Sc3Fe7Al2 (space group R-3m)
functional: ML-DFT-r2SCAN
minimum plasma frequency: 2.76 eV

tetragonal Pr₂RuIrSi₂ (space group P4̄m2)
functional: ML-r2SCAN+rVV10
minimum plasma frequency: 3.07 eV